compound  symmetry  theory  work function [eV]
(10-1)-oriented Au3Ba6Sn surface  P21/m, no. 11  ML-r²SCAN  2.4